Machine-learning estimates, not calculations

We ran ML-estimated HSE06 on the Ag_Si substitutional defect next to B occupying one C site in 4H-SiC and found that its binding energy (positive if they attract) (Ag_Si(+1) + B_C(+1) → Ag_Si–B_C(+2)) is 1.67 eV.
We ran ML-estimated HSE06 on the Ni-on-Hf substitution with the O_i defect as its nearest neighbour in monoclinic HfO2 and found that its complex binding energy, Ni_Hf(-2) + O_i(-2) → Ni_Hf–O_i(-4) is -0.32 eV.